| compound | functional | density (d) [g/cc] |
|---|---|---|
| amorphous Y-Al-Si-O (cation ratio Y:Al:Si = 53:33:14) | an ML model of a learned potential | 4.16 |
| amorphous Si₃₂.₇Mg₃.₆O₅₂.₈N₁₀.₈ | an ML model of a learned potential | 2.43 |